Q: What does ML-DFT-r2SCAN give for V₂PtC in P6₃/mmc?
A: The volume is 11.6 Å³ per atom.